Calculated results with some random noise added

## corundum (aluminium oxide), titanium–germanium defect pair (Ti_Al–Ge_Al)
approximate hybrid DFT (HSE06) results
(+1/-1) thermodynamic transition level above the valence band edge: 5.75 eV

## 4H-carborundum, gallium–boron defect pair (Ga_Si–B_Si)
approximate hybrid DFT (HSE06) results
(-1/-2) thermodynamic transition level above the valence band edge: 0.64 eV

## monoclinic hafnium dioxide in No. 14, oxygen–hydrogen defect pair (O_i–H_i)
approximate hybrid DFT (HSE06) results
(-1/-3) thermodynamic transition level above the valence band edge: 4.48 eV